# A fitted model's guesses for real and hypothetical materials

ML-r²SCAN predicts that Nd4Zr15Ta3N18 [P222, No. 16] has an unscreened Drude plasma frequency ħω_p of 3.21 eV.
ML-r2SCAN shifted to the HSE06 gap+SOC gives FrTlZnCl4 [P21/m, No. 11] a coefficient of direct absorption for 589 nm light of 0.0 per μm.
ML-r²SCAN gives CuSrPdSe4 [Imma, No. 74] a θCW of 23 K.
ML-r2SCAN+rVV10 gives the TaTe2(20-1) [C2/m]/TaN(10-10) [P-62m] interface a shortest interatomic distance across the interface of 2.76 angstrom.
ML-r²SCAN gives Y4PtBi [P21/m, No. 11] an unscreened plasma energy (minimum over polarisation directions) of 1.52 eV.
ML-HSE predicts that LiSF5 [Pnma, No. 62] has a predicted Eg^SOC of 7.12 eV.
ML-r²SCAN gives Ca2SiSbCo [P4/mmm] a dielectric loss factor ε″ at 633 nm wavelength of 13.0.
ML-r²SCAN gives Sc2FeBi2 [P63/mmc, No. 194] a reflectivity at 650 nm of 48.5 %.
ML-r²SCAN gives PrIn14B2Pd2Au8 [I-4, No. 82] a reflectance dip wavelength of 608 nm.
ML-rev-vdW-DF2 predicts that Li12BSeS6 [P1, No. 1] has a predicted lowest direct bandgap of 1.28 eV.
ML-r²SCAN predicts that AcCuIn4 [Cmcm, No. 63] has a reflectivity at the dip of 62.9 %.
ML-r2SCAN+rVV10 predicts that EuAuBi [P63/mmc] has a transverse acoustic velocity of 1.52 km s⁻¹.
ML-r²SCAN predicts that ThMn2Ge2 [I4/mmm, No. 139] has a ferromagnetic stabilization energy relative to the lowest competing magnetic order of -108 meV per magnetic atom.
ML-r2SCAN+U gives Zr2CoSi2Rh5O14 [C2/m, No. 12] a vibrational free energy F_vib at T = 50 K of 74.5 meV per atom.
ML-r²SCAN gives Nb2O5 [C2] an ωLO,max of 915 cm⁻¹.
ML-r2SCAN+rVV10 predicts that Ba2Sr3Zn5Co3Ni2As5 [Cmmm, No. 65] has a plasmonic quality factor −ε1/ε2 at 633 nm of 0.08.